Estimated by a model fitted to DFT

Pm-3m VIr3(100) on Fm-3m La(111)
functional: estimated r2SCAN+rVV10
work of separation per unit area: 4.21 J/m²

CaTi2O4(010)/erbium(0001) stack
functional: estimated r2SCAN+rVV10
work of separation per unit area: 3.11 J/m²